Calculated results with some random noise added

approximate HSE predicts that an aluminum–tungsten defect pair (Al_Zr–W_Hf) in ordered Hf0.5Zr0.5O2 (Pc) (an ordered alloy) has an E_bind (positive if bound) for neutral pair from neutral constituents of 2.53 eV.

approximate HSE predicts that a boron–phosphorus defect pair (B_Si–P_Ge) in zinc-blende Si0.5Ge0.5 (an ordered alloy) (remark: B_Si–P_Ge(0) can rearrange into a lower defect; B_Si(-1) can rearrange into a lower defect) has an E_bind (positive if bound) for Fermi energy at the valence band edge of 0.24 eV.

approximate HSE gives a zinc divacancy (V_Zn–V_Zn) in ZnTe (zinc telluride) (remark: v_Zn–v_Zn can rearrange into a lower defect) an E_bind (positive if bound) for V_Zn^2- + V_Zn^- ⇌ (V_Zn–V_Zn)^3- of -0.14 eV.

approximate HSE gives an aluminum–vacancy defect pair (Al_Zn–V_Zn) in sphalerite (zinc sulfide) an E_bind (positive if bound) for neutral pair from neutral constituents of 3.38 eV.